{"compound": "(001)-oriented Ga2Ge2Ta surface", "space_group": "P4mm, No. 99", "method": "ML-DFT (r2SCAN)", "E_surf [J/m2]": 0.69}